Surrogate-model predictions

Fd-3m Ge(111)/Fm-3m HoN(100) interface / ML-estimated r2SCAN+rVV10 / work of separation: 1.28 J/m²
Pm-3m Pd3Sn(111)/R3m MoS2(0001) interface / ML-estimated r2SCAN+rVV10 (remark: this method failed a lab check: work of separation) / work of separation: 0.82 J/m²
P63/mmc WB2(10-12) on P4/mbm RbAlF4(100) / ML-estimated r2SCAN+rVV10 (remark: this method failed a lab check: work of separation) / work of separation: 0.65 J/m²
P6/mmm LaGa2(10-11) on P63/mmc Ru(10-11) / ML-estimated r2SCAN+rVV10 / work of separation: 3.47 J/m²